ML-DFT (r2SCAN) predicts that a-SiO2 with a crystalline Sr metal gate (remark: a learned potential made the glass; this method failed a lab check) has a gate electrode EWF of 2.84 eV.

an ML model of a learned potential predicts that amorphous Si58Rh31Y11 oxide has a ρ_mass of 3.11 g/cm^3.